Machine-learning estimates, not calculations

formula, method, remark, work of separation [J/m2]
Bi2OS2(001) (P4/nmm)/tin telluride (100) (Fm-3m), ML-predicted r²SCAN+rVV10, -, 0.36
V3B4(110) (Immm)/hafnium triselenide (001) (P21/m), ML-predicted r²SCAN+rVV10, this method failed a lab check: work of separation, 1.1
R-3c Ni3C(11-23) on I4/m Zr5Te4(110), ML-predicted r²SCAN+rVV10, -, 2.22
P63/mmc Ti2AlC(0001) on P6/mmm LaZn5(10-10), ML-predicted r²SCAN+rVV10, -, 3.4
interface between thallium(0001) and B-type pentoxide-type tantalum pentoxide (100), ML-predicted r²SCAN+rVV10, this method failed a lab check: a work of adhesion's change between two substrates, 0.51
tungsten(110) (Im-3m)/tin monosulfide (100) (Pnma), ML-predicted r²SCAN+rVV10, this method failed a lab check: work of separation, 1.9
interface between nickel monoaluminide (110) and anti-anatase-type dimolybdenum nitride (001), ML-predicted r²SCAN+rVV10, "this method has passed no lab check, and failed one on pairs that react", 3
thallium(III) fluoride (010) (Pnma)/yttrium phosphate (110) (I41/amd), ML-predicted r²SCAN+rVV10, -, 1.12
gallium oxide (100) (C2/m)/SrCuAs(10-10) (P63/mmc), ML-predicted r²SCAN+rVV10, -, 0.67
lithium(100) (Im-3m)/phosphorus pentoxide (100) (Pnma), ML-predicted r²SCAN+rVV10, this method failed a lab check: work of separation, 1.09
Fm-3m LaS(100) on P6/mmm MgB2(10-10), ML-predicted r²SCAN+rVV10, -, 2.1
Pt3Ge2(001) (Pnma)/zinc chloride (100) (Pna21), ML-predicted r²SCAN+rVV10, this method failed a lab check: work of separation, 0.61
samarium(0001) (P63/mmc)/Cu2CdSnTe4(001) (I-42m), ML-predicted r²SCAN+rVV10, this method failed a lab check: work of separation, 1.98
P63/mcm Zr5Ge3(10-10) on Fm-3m Rb2PtCl6(110), ML-predicted r²SCAN+rVV10, this method failed a lab check: work of separation, 2.34
Pnma PtGe(001) on Fm-3m ErSb(100), ML-predicted r²SCAN+rVV10, -, 1.4
gallium(001) (Cmce)/silicon(111) (Fd-3m), ML-predicted r²SCAN+rVV10, this method failed a lab check: work of separation, 1.97
platinum(111) (Fm-3m)/strontium oxide (100) (Fm-3m), ML-predicted r²SCAN+rVV10, this method failed a lab check: work of separation, 1.18
Ti2GaN(0001) (P63/mmc)/palladium(111) (Fm-3m), ML-predicted r²SCAN+rVV10, -, 5.65
P4/nmm HfSiS(001) on Pm-3m TmIn3(100), ML-predicted r²SCAN+rVV10, -, 1
copper gallium diselenide (110) (I-42d)/thallium indium diselenide (110) (I4/mcm), ML-predicted r²SCAN+rVV10, -, 0.85
LaRh(010) (Cmcm)/ditungsten boride (211) (I4/mcm), ML-predicted r²SCAN+rVV10, -, 2.83
zirconium monosulfide (001) (P4/nmm)/osmium diphosphide (010) (Pnnm), ML-predicted r²SCAN+rVV10, this method failed a lab check: work of separation, 1.29
Cmcm YGe(111) on Fm-3m LaBi(100), ML-predicted r²SCAN+rVV10, -, 1.27
interface between vanadium(110) and Pt-terminated delafossite-type PtCoO2(0001), ML-predicted r²SCAN+rVV10, "this method has passed no lab check, and failed one on pairs that react", 7.72
LaNi2(111) (Fd-3m)/strontium oxide (100) (Fm-3m), ML-predicted r²SCAN+rVV10, this method failed a lab check: work of separation, 0.89
Pm-3m HoTl(110) on P-6m2 MoC(10-10), ML-predicted r²SCAN+rVV10, -, 3.23
P63/mmc Pr(0001) on Pm-3m CoAl(110), ML-predicted r²SCAN+rVV10, -, 2.9
manganese bismuth (10-10) (P63/mmc)/molybdenum monoboride (001) (I41/amd), ML-predicted r²SCAN+rVV10, -, 2
FeCo(110) (Pm-3m)/nickel monoboride (111) (Cmcm), ML-predicted r²SCAN+rVV10, -, 4.56
interface between magnesium(0001) and Ta-terminated tantalum nitride (10−11) (tungsten carbide type), ML-predicted r²SCAN+rVV10, "this method has passed no lab check, and failed one on pairs that react", 2.61
cobalt monogermanide (100) (C2/m)/barium hexafluorostannate (01-12) (R-3), ML-predicted r²SCAN+rVV10, this method failed a lab check: work of separation, 0.48
PtIn2(111) (Fm-3m)/hafnium nitride (100) (Fm-3m), ML-predicted r²SCAN+rVV10, -, 1.54